These calculated values have been blurred a little, so none is exact.

Within the approximate hybrid DFT (HSE06) approximation, the segregation energy relative to bulk silicon for interstitial F at the Ge/Si(001) interface (impurity sheet density 1.69×10¹⁴ cm⁻²) takes the value -0.06 eV.
The value we adopt for the approximate DFT (r2SCAN) segregation energy relative to bulk silicon of arsenic occupying Ge or Si lattice sites at the interface of Si₀.₅Ge₀.₅ on (110)-oriented silicon (impurity sheet density 0.6×10¹⁴ cm⁻²) (remark: the alloy is an ordered stand-in) is about 0.0 eV.
For reference, the approximate DFT (r2SCAN) dopant energy at the interface relative to that in bulk In₀.₅Ga₀.₅P for a substitutional S impurity (As or P site) at the In₀.₅Ga₀.₅P/GaAs(001) interface (impurity sheet density 0.78×10¹⁴ cm⁻²) is 0.1 eV.
Q: What is the approximate hybrid DFT (HSE06) segregation energy relative to bulk germanium for Mg_Ge or Mg_Si at the Ge/Si(001) interface (impurity sheet density 1.69×10¹⁴ cm⁻²)? A: 0.12 eV.
For the dopant energy at the interface relative to that in bulk Al₀.₂₅Ga₀.₇₅As for interstitial Cu at the Al₀.₂₅Ga₀.₇₅As/GaAs(001) interface (impurity sheet density 1.56×10¹⁴ cm⁻²), the approximate hybrid DFT (HSE06) value is about 0.06 eV.
The approximate DFT (r2SCAN) data give the segregation energy relative to bulk germanium for an interstitial fluorine impurity at the film-substrate interface of GaAs on Ge(001) (impurity sheet density 0.78×10¹⁴ cm⁻²) as about -0.64 eV.
Based on approximate DFT (r2SCAN), the dopant energy at the interface relative to that in bulk In₀.₅Al₀.₅P for Te in place of P at the interface of In0.5Al0.5P on In0.5Ga0.5P(001) (1.55×10¹⁴ per cm²) is estimated at -0.13 eV.
For a system consisting of N in place of Ge or Si at the interface of Ge on Si0.25Ge0.75(001) (1.59×10¹⁴ per cm²) (remark: another sort of site lies lower; the alloy is an ordered stand-in), the approximate DFT (r2SCAN) dopant energy at the interface relative to that in bulk Si₀.₂₅Ge₀.₇₅ is about -0.06 eV.
Q: What is the approximate hybrid DFT (HSE06) dopant energy at the interface relative to that in bulk Si₀.₇₅Ge₀.₂₅ for zinc occupying Ge or Si lattice sites at the interface of Si₀.₇₅Ge₀.₂₅ on (110)-oriented silicon (impurity sheet density 1.19×10¹⁴ cm⁻²) (remark: the alloy is an ordered stand-in)? A: 0.0 eV.
Evaluating the dopant energy at the interface relative to that in bulk GaAs for a substitutional Cd impurity (Al or Ga site) at the Al₀.₅Ga₀.₅As/GaAs(001) interface (impurity sheet density 1.56×10¹⁴ cm⁻²) with approximate hybrid DFT (HSE06) gives about -0.02 eV.
Note that the approximate DFT (r2SCAN) segregation energy relative to bulk germanium for an interstitial lithium impurity at the film-substrate interface of Si₀.₅Ge₀.₅ on Ge(001) (impurity sheet density 0.78×10¹⁴ cm⁻²) (remark: the alloy is an ordered stand-in) is about 0.0 eV.
Note that the approximate hybrid DFT (HSE06) dopant energy at the interface relative to that in bulk In₀.₅Al₀.₅P for interstitial F at the In₀.₅Al₀.₅P/In₀.₅Ga₀.₅P(001) interface (impurity sheet density 1.55×10¹⁴ cm⁻²) is about 0.0 eV.
Estimated dopant energy at the interface relative to that in bulk Si₀.₅Ge₀.₅ for tellurium occupying Ge or Si lattice sites at the interface of Si₀.₅Ge₀.₅ on (111)-oriented silicon (impurity sheet density 1.95×10¹⁴ cm⁻²) (remark: the alloy is an ordered stand-in) (approximate DFT (r2SCAN)): -0.10 eV.
For Be in place of Al, Ga or In at the interface of In0.5Al0.5P on In0.5Ga0.5P(001) (1.55×10¹⁴ per cm²), approximate DFT (r2SCAN) gives the dopant energy at the interface relative to that in bulk In₀.₅Al₀.₅P as about -0.19 eV.
The predicted dopant energy at the interface relative to that in bulk Al₀.₅Ga₀.₅As for Te incorporated on the As sublattice at the Al₀.₅Ga₀.₅As-on-GaAs(001) interface (impurity sheet density 0.78×10¹⁴ cm⁻²), using approximate DFT (r2SCAN), is -0.05 eV.
If you need the segregation energy relative to bulk silicon for Zn_Si at the GaP/Si(001) heterointerface (impurity sheet density 1.69×10¹⁴ cm⁻²), approximate hybrid DFT (HSE06) gives about -1.0 eV.
